| crystal | space group | functional | modulus of elasticity in shear [GPa] |
|---|---|---|---|
| Ti15Al2Zn3In10 | P42/nnm | ML-DFT-r2SCAN | 64 |
| Co<sub>2</sub>FeBiO<sub>6</sub> (cobalt iron bismuth oxide) | P1 | ML-r²SCAN+U | 59 |